lithium thallium gold selenide Li3TlAu6Se5 (P31m, no. 157), (10-10) surface plane; an ML model of the study of adsorption in HSE06+D4 (starting from r2SCAN+rVV10's structures); ΔE_ads(CO) at the HSE06-D4 level: -0.61 eV
CuRh2B2 (Fddd), (001) surface; an ML model of the study of adsorption in HSE06+D4 (starting from r2SCAN's structures); S adsorption energy (HSE06+D4): -1.67 eV
strontium zinc indium germanide Sr2Zn4In3Ge (P-4m2, no. 115), (112) surface plane; an ML model of the study of adsorption in HSE06+D4 (starting from r2SCAN's structures); O adsorption energy (HSE06+D4): -0.58 eV
Nb6W3Re (P21/m), (10-2) surface; ML-RPBE; DFT (RPBE) adsorption energy for H*: -0.88 eV
La4VSiGe2 (P-31m), (10-12) surface; an ML model of the study of adsorption in HSE06+D4 (starting from r2SCAN's structures); N adsorption energy (HSE06+D4): -2.19 eV
tantalum tungsten antimonide Ta2WSb (P4_2/mmc, no. 131), (210) surface plane; ML-r²SCAN; H adsorption energy (r2SCAN): -1.07 eV
Eu3HgO (Pm-3m), (110) surface; ML-RPBE; DFT (RPBE) adsorption energy for O*: -1.91 eV
palladium nickel silicide Pd10Ni3Si30 (R-3m, no. 166), (0001) surface plane; an ML model of the study of adsorption in HSE06+D4 (starting from r2SCAN's structures); H adsorption energy (HSE06+D4): -0.41 eV
scandium sulfide Sc2S5 (Fmmm, no. 69), (111) surface plane; ML-r²SCAN; N adsorption energy (r2SCAN): 1.26 eV
Pr-Ag-Pb compound PrAgPb (P6_3mc, no. 186), (10-11) surface plane; ML-RPBE; DFT (RPBE) adsorption energy for N*: -0.45 eV
Ni2RhSi6 (Cmmm), (100) surface; ML-RPBE; DFT (RPBE) adsorption energy for H*: -0.07 eV
copper titanium oxide Cu2TiO4 (P1, no. 1), (1-13) surface plane; ML-RPBE; DFT (RPBE) adsorption energy for O*: 2.43 eV
Zr2GaY2 (Cmce), (021) surface; ML-BEEF-vdW, on RPBE's structures; ΔE_ads of N* (DFT, BEEF-vdW): -2.92 eV
zirconium telluride Zr3Te (I-4, no. 82), (110) surface plane; ML-r²SCAN; CO adsorption energy (r2SCAN): -3.13 eV
Mn-Ir compound MnIr5 (Cmmm, no. 65), (101) surface plane; an ML model of the study of adsorption in HSE06 (starting from r2SCAN's structures); adsorption energy E_ads of CO calculated with the HSE06 hybrid functional: -2.33 eV
HO2PY2 (Cmcm, no. 63), (023) surface plane; an ML model of the study of adsorption in HSE06+D4 (starting from r2SCAN's structures); H adsorption energy (HSE06+D4): 0.19 eV
Ra-Al-Zn-Ni compound RaAl8ZnNi3 (C2/m, no. 12), (010) surface plane; ML-RPBE; DFT (RPBE) adsorption energy for S*: -2.03 eV
thallium copper titanium selenide TlCuTiSe3 (P2_1/m, no. 11), (20-1) surface plane; ML-RPBE; DFT (RPBE) adsorption energy for N*: 1.90 eV
scandium indium aluminum oxide ScInAl2O6 (P2_1/m, no. 11), (12-1) surface plane; an ML model of the study of adsorption in HSE06+D4 (starting from r2SCAN's structures); F adsorption energy (HSE06+D4): 0.27 eV
AsBiIn2O6 (Pmmn, no. 59), (010) surface plane; an ML model of the study of adsorption in HSE06+D4 (starting from r2SCAN's structures); ΔE_ads(OH) at the HSE06-D4 level: 1.32 eV
Ag2Al2O3Se (C2, no. 5), (101) surface plane; ML-RPBE; DFT (RPBE) adsorption energy for H*: -0.30 eV
Li2NiO8PtTi2 (P2_12_12_1, no. 19), (301) surface plane; an ML model of the study of adsorption in HSE06+D4 (starting from r2SCAN's structures); ΔE_ads(H2O) at the HSE06-D4 level: -1.58 eV
lanthanum cobalt phosphide LaCo5P2 (Immm, no. 71), (010) surface plane; ML-r²SCAN; OOH adsorption energy (r2SCAN): 1.91 eV
iron gallium telluride Fe4GaTe (P-62m, no. 189), (11-21) surface plane; an ML model of the study of adsorption in HSE06+D4 (starting from r2SCAN's structures); ΔE_ads(CO) at the HSE06-D4 level: -1.69 eV
Ta-Co-Rh-Pd compound TaCoRhPd (Pmmm, no. 47), (001) surface plane; an ML model of the study of adsorption in HSE06 (starting from r2SCAN's structures); HSE06 adsorption energy of H: -0.76 eV
chromium germanium carbide (P6_3/mmc, no. 194), (10-12) surface plane; an ML model of the study of adsorption in HSE06 (starting from r2SCAN's structures); adsorption energy E_ads of CO calculated with the HSE06 hybrid functional: -1.59 eV
Cu-Nb-Re compound CuNbRe2 (Fm-3m, no. 225), (110) surface plane; ML-r²SCAN; F adsorption energy (r2SCAN): -1.61 eV
gold rhodium arsenide Au4Rh7As6 (Im-3m, no. 229), (111) surface plane; an ML model of the study of adsorption in HSE06 (starting from r2SCAN's structures); adsorption energy E_ads of H2O calculated with the HSE06 hybrid functional: -0.43 eV
ordered Mg0.2Zn0.8Rh (P4/mmm, no. 123), (111) surface plane; ML-RPBE; *CH3 adsorption energy ΔE from RPBE: 0.72 eV
Ca5Rh2Ag (I4/mcm), (321) surface; an ML model of the study of adsorption in HSE06 (starting from r2SCAN's structures); HSE06 adsorption energy of H: -0.74 eV
Ta-Ir compound TaIr2 (I4/mmm, no. 139), (110) surface plane; ML-RPBE; *OOH adsorption energy ΔE from RPBE: 2.58 eV
P2Pd14Ru7W (P-3m1, no. 164), (0001) surface plane; ML-RPBE; DFT (RPBE) adsorption energy for O*: 1.32 eV